Machine-learning estimates, not calculations

P4_2/nmc HfO2(101) on P-62m CaAgAs(10-10) was studied in estimated r2SCAN+rVV10, where its work of separation equals 1.3 J/m².